Estimated by a model fitted to DFT

[surrogate DFT-HSE06] Al2O3 in R-3c, N migration by the interstitial mechanism, corundum, charge -1: migration barrier = 1.95 eV
[ML-predicted DFT-HSE06] zinc blende gallium monoarsenide, Nb–O defect pair (Nb_Ga–Oᵢ) (remark: shallow levels aren't counted): (2+/+) level relative to the valence band maximum = 0.44 eV
[ML-estimated DFT-HSE06] BN in F-43m, Mg on B's site next to Na on B's site: pair binding energy ((Mg_B-Na_B)²⁻ from Mg_B⁻ + Na_B⁻, > 0 is attractive) = 0.19 eV
[ML-predicted DFT-HSE06] wurtzite zinc monoxide in No. 186, Ga–Sn defect pair (Ga_Zn–Sn_Zn) (remark: shallow levels aren't counted): (2+/+) level's depth below the conduction band minimum = 0.44 eV
[ML-estimated DFT-HSE06] 4H-carborundum, defect pair of a vanadium atom occupying a Si lattice site and an Y atom occupying a C lattice site: pair binding energy ((vanadium_Si-Y_C)²⁺ from vanadium_Si⁺ + Y_C⁺, > 0 is attractive) = 1.49 eV
[ML-predicted DFT-HSE06] bixbyite In2O3 in Ia-3, Ca on In's site next to Li on In's site: pair binding energy (n-type limit, EF = Ec, > 0 is attractive) = -0.73 eV
[ML-estimated DFT-r2SCAN] BeO in P63mc, Se migration by the vacancy mechanism, wurtzite, on O's site, paired with a vacancy of O, charge 0: migration barrier = 5.1 eV
[ML-predicted DFT-HSE06] 2H-tungsten(IV) selenide, O–Li defect pair (O_Se–Liᵢ): pair binding energy (EF = Ev + Eg/2, > 0 is attractive) = 0.01 eV